Please note that all values here are machine-learned estimates of the indicated method's results, not actual calculations or measurements. Some random noise has been added.

Note on the Bi_Ge substitutional defect sitting between the VGe2 film and the Ge(110) surface (remark: an idealized interface): interfacial segregation energy with ML-r2SCAN is about -1.33 eV.
Modelling the VGe2/Ge(110) heterointerface hosting an extra Au atom between lattice sites (remark: an idealized interface) with ML-r2SCAN, one finds that the bulk-to-interface segregation energy is about -2.50 eV.
Modelling a substitutional Mg atom at the interface of Ge(110) with an overlayer of In (remark: an idealized interface) with ML-r2SCAN, one finds that the segregation energy (final minus initial energy as the dopant leaves the semiconductor interior for the best interface site) is -1.0 eV.
Entry for an extra Co atom between lattice sites at the interface between Nb4N5 (relaxed from COD 1539323) and Si(001) (remark: an idealized interface): ML-r2SCAN interface segregation energy (lowest-energy interface site minus semiconductor bulk site) = about -1.1 eV.
Going by ML-r2SCAN, the segregation energy (dopant energy at the best interface site minus that inside the semiconductor) for LaGe on Si(110) with a single As atom replacing Si at the interface (remark: an idealized interface) should be about -1.3 eV.
Checked the ML-r2SCAN best-site segregation energy for interstitial vanadium at the buried interface of Er (hcp)-covered Si(001) (remark: an idealized interface) and got about -2.0 eV.
According to ML-r2SCAN, the segregation energy (final minus initial energy as the dopant leaves the semiconductor interior for the best interface site) for Zn substituting for Ge at the interface of Os on Ge(110) (remark: an idealized interface) equals -1.1 eV.
The ML-r2SCAN prediction for the minimum segregation energy (interface minus semiconductor interior, at the most favourable site) of an interface between a-Y2O3 and Si(001) containing Mo at an interstitial site (remark: an idealized interface; a learned potential made the glass) is about 0.1 eV.
The bulk-to-interface transfer energy (dopant energy at the best interface site minus that in the semiconductor) that ML-r2SCAN assigns to the Ru_i defect placed at the Ni-on-SiGe(110) interface (remark: an idealized interface) is -2.5 eV.
The entry for ZrSi on Ge(110) with interstitial Cu at the interface (remark: an idealized interface) records the ML-r2SCAN interfacial dopant segregation energy as about -1.7 eV.
